Surrogate-model predictions

Crystal	Symmetry	Case	Functional	Remark	Result
diamond (C)	-	Be on C's site next to interstitial Cu	ML-predicted HSE06	shallow levels aren't counted	ε(0/-1) above the valence band maximum 1.53 eV
cassiterite (SnO2)	-	nearest-neighbor pair of P substituting for O and a La atom occupying a Sn site	ML-HSE06	shallow levels aren't counted	+5/+4 thermodynamic level (from VBM) 0.5 eV
tetragonal ZrO2	-	Ti(Zr) diffusing via V(Zr) [-4]	surrogate r2SCAN	-	migration barrier 2.94 eV
Y2O3	Ia-3	0 state of diffusing Hf interstitials, bixbyite	ML-estimated r2SCAN	-	migration barrier 1.96 eV
beta-Si3N4	P63/m	1NN complex of the H interstitial with a single Zr atom replacing Si	surrogate HSE06	-	binding energy (positive if they attract) (between neutral defects) 0.63 eV
bulk hexagonal BN	-	I substituting for N paired with substitutional O on the N sublattice	surrogate HSE06	shallow levels aren't counted	+3/+1 ionization level above the VBM 2.44 eV
Mo	Im-3m	Se_Mo bound to a nearest-neighbour Mo vacancy, bcc	ML-estimated r2SCAN	-	migration barrier 1.58 eV
tetragonal SnO	-	P on Sn's site next to Sc on Sn's site	ML-HSE06	-	binding energy with pair and constituents neutral 1.08 eV
InGaZnO4	P2/m	1NN complex of the Ba-on-Ga substitution with Br substituting for O, an ordered alloy	ML-predicted HSE06	shallow levels aren't counted	ε(+2/+1) − E_V 0.72 eV
rhombohedral LaAlO3	-	boron substituting for lanthanum paired with fluorine replacing an oxygen atom	surrogate HSE06	-	binding energy for B_La(+2) + F_O(+1) → B_La–F_O(+3) 0.22 eV
anatase TiO2	-	In on the Ti site beside a Ba_Ti substitution	ML-estimated HSE06	-	binding energy associated with Ba_Ti(+1) + In_Ti(-1) → Ba_Ti–In_Ti(0) 0.34 eV
cubic CdTe	-	I_Te-K_Cd pair	ML-HSE06	-	binding energy at E_F = mid-gap 0.61 eV
α-quartz SiO2	-	interstitial N next to interstitial Si	surrogate HSE06	-	binding energy in the neutral charge state 3.8 eV
hexagonal La2O3	-	extra Cl atom between lattice sites next to the Zn_La substitutional defect	ML-estimated HSE06	shallow levels aren't counted	+1/0 level relative to the VBM 0.94 eV
Hf0.5Zr0.5O2 in hafnia's polar orthorhombic form, with Hf and Zr in alternate (001) planes	-	complex of scandium replacing a hafnium atom and an oxygen interstitial	ML-predicted HSE06	-	binding energy associated with Sc_Hf(-1) + O_i(-2) → Sc_Hf–O_i(-3) -0.04 eV
Ga2O3	-	interstitial Si atom in the +2 charge state, β-phase	estimated HSE06	-	long-range migration barrier 1.04 eV
monoclinic HfO2	-	interstitial Li atom immediately neighbouring interstitial C	surrogate HSE06	-	complex binding energy for total charge -3 1.5 eV
zinc-blende ZnTe	-	Na occupying one Zn site as a nearest neighbour of a single Mg atom replacing Zn	ML-HSE06	-	pair binding energy (Mg_Zn(0) + Na_Zn(-1) + h⁺ → Mg_Zn–Na_Zn(0)) 0.06 eV
rutile GeO2	-	Al at a site normally held by Ge immediately neighbouring La occupying one Ge site	ML-estimated HSE06	-	pair binding energy (Al_Ge(-1) + La_Ge(+1) → Al_Ge–La_Ge(0)) 0.9 eV
Si	Fd-3m	Ni migration by the interstitial mechanism, diamond-cubic, charge +2	ML-estimated HSE06	-	long-range migration barrier 0.56 eV
4H-SiC	P63mc	Sn on C's site next to a vacancy of Si	surrogate HSE06	-	binding energy (attraction positive) for Sn_C(+2) + v_Si(0) → Sn_C–v_Si(+2) 4.95 eV
bixbyite In2O3	-	first-neighbour pair formed by As on the O sublattice and substitutional Sc on the In site	ML-estimated HSE06	-	stabilization energy of the pair in As_O(+5) + Sc_In(0) → As_O–Sc_In(+5) 0.49 eV
wurtzite BeO	P63mc	substitutional As on the Be sublattice paired with a Li atom at an interstitial site	estimated HSE06	shallow levels aren't counted	+3/+2 level relative to the VBM 1.83 eV
diamond-cubic Ge	-	Sn on Ge's site next to interstitial F	ML-HSE06	-	binding energy when E_F lies at the conduction band's bottom -0.01 eV
AlAs	F-43m	Ca_Al-V_Al pair in the -4 charge state, zinc-blende	estimated r2SCAN	-	kinetic barrier to long-range diffusion 2.13 eV
2H-MoS2	-	complex of a N atom occupying a S site and Y in place of one Mo atom	surrogate HSE06	shallow levels aren't counted	E(-2/-3) − E_VBM 1.31 eV
InP	-	Au_i in charge state -1, zinc-blende	ML-predicted r2SCAN	-	migration energy 0.75 eV
alpha-Al2O3	R-3c	nearest-neighbor pair of P in place of one Al atom and La on the Al site	ML-predicted HSE06	-	binding energy of the pair in charge state 0 0.51 eV
zinc-blende GaAs	F-43m	Zr_Ga-V_Ga pair	surrogate HSE06	-	binding energy (attraction positive) for Zr_Ga(+1) + v_Ga(-3) → Zr_Ga–v_Ga(-2) 1.05 eV
TiC	Fm-3m	vacancy-assisted Be on Ti sites (with V_Ti), rock-salt	ML-predicted r2SCAN	-	activation energy for migration 4.87 eV
2H-WS2	-	Ni at a W site beside substitutional C on the S sublattice	ML-HSE06	shallow levels aren't counted	depth of the 0/-1 level below the CBM 1.01 eV
wurtzite GaN	-	Zn_Ga-K_i pair	surrogate HSE06	-	binding energy (positive if they attract) (Zn_Ga(-1) + K_i(+1) → Zn_Ga–K_i(0)) 0.72 eV